Estimated by a model fitted to DFT

Calculations on Ca on C's site next to Sc on Si's site in 4H-SiC [P63mc] with surrogate HSE06 hybrid DFT yield a pair binding energy ((Ca<sub>C</sub>-Sc<sub>Si</sub>) (q = -3) formed from Ca<sub>C</sub> (q = -2) + Sc<sub>Si</sub> (q = -1), energy cost of separating the pair) of -0.8 eV.

With ML-predicted HSE06 hybrid DFT, we obtain for Ag on Hf's site next to a vacancy of Hf in monoclinic HfO2 [P21/c] (remark: shallow levels aren't counted) a transition level ε(−2/−1) measured from the VBM of 1.78 eV.